ML-GGA-PBEsol predicts that V4AlB4 [C2/m] has an electron-phonon resistivity at 300 K of 16.5 μΩ-cm. ML-r2SCAN meta-GGA predicts that Tl6BrO12 [R-3] has an electron-phonon resistivity at 300 K of 31.0 μΩ-cm. ML-r2SCAN meta-GGA predicts that YRh2B2N [I4/mmm] has an electron-phonon resistivity at 300 K of 19.4 μΩ-cm. ML-r2SCAN meta-GGA gives MgTiPt6 [P4/mmm] an electron-phonon resistivity at 300 K of 19.0 μΩ-cm. ML-GGA-PBEsol gives Ti10Fe9CuPd4 [P31m] an electron-phonon resistivity at 300 K of 54 μΩ-cm. ML-r2SCAN meta-GGA predicts that IrZn [P4/mmm] has an electron-phonon resistivity at 300 K of 5.7 μΩ-cm. ML-PBEsol + SOC predicts that ThCaSe [I4/mmm] has an electron-phonon resistivity at 300 K of 43.8 μΩ-cm. ML-r2SCAN meta-GGA predicts that SnBi8Se [Cmm2] has an electron-phonon resistivity at 300 K of 81 μΩ-cm. ML-r2SCAN meta-GGA predicts that DyPd2Si2 [I4/mmm] has an electron-phonon resistivity at 300 K of 14.4 μΩ-cm. ML-GGA-PBEsol predicts that MnTa3S8 [P63mc] has an electron-phonon resistivity at 300 K of 152 μΩ-cm. ML-GGA-PBEsol gives RhCuZn2 [Cm] an electron-phonon resistivity at 300 K of 6.6 μΩ-cm. ML-r2SCAN meta-GGA predicts that HfCuSi2 [P4/nmm] has an electron-phonon resistivity at 300 K of 19.8 μΩ-cm. ML-r2SCAN meta-GGA gives Rh3Sn2Hg [P-62m] an electron-phonon resistivity at 300 K of 13.5 μΩ-cm. ML-r2SCAN meta-GGA gives Sc3PS2 [Immm] an electron-phonon resistivity at 300 K of 18.7 μΩ-cm. ML-r2SCAN meta-GGA predicts that La9Sn3N2 [P-3m1] has an electron-phonon resistivity at 300 K of 93 μΩ-cm. ML-r2SCAN meta-GGA predicts that Fe2Cu10Pd9Pt12 [P4/nmm] has an electron-phonon resistivity at 300 K of 10.2 μΩ-cm. ML-r2SCAN meta-GGA predicts that SbMoCN [Pmm2] has an electron-phonon resistivity at 300 K of 20.1 μΩ-cm. ML-GGA-PBEsol gives Zr3Ti2Si2B8 [Fmmm] an electron-phonon resistivity at 300 K of 12.0 μΩ-cm. ML-r2SCAN meta-GGA gives ZrAl3 [I4/mmm] an electron-phonon resistivity at 300 K of 10.7 μΩ-cm. ML-r2SCAN meta-GGA predicts that Y2Si [P-31m] has an electron-phonon resistivity at 300 K of 117 μΩ-cm. ML-r2SCAN meta-GGA predicts that YFe2Si5Sb6Pt3 [P1] has an electron-phonon resistivity at 300 K of 102 μΩ-cm. ML-GGA-PBEsol gives CoNi3BPt2 [Cmmm] an electron-phonon resistivity at 300 K of 13.4 μΩ-cm. ML-r2SCAN meta-GGA gives YPt5 [P6/mmm] an electron-phonon resistivity at 300 K of 22.6 μΩ-cm. ML-r2SCAN meta-GGA predicts that BaMg2Zn4 [I4/mmm] has an electron-phonon resistivity at 300 K of 27.0 μΩ-cm.